Estimated by a model fitted to DFT

[ML-predicted r2SCAN+rVV10] hexagonal YB2 (11-20)/hexagonal VB2 (10-11) stack: work of separation = 3.07 J m-2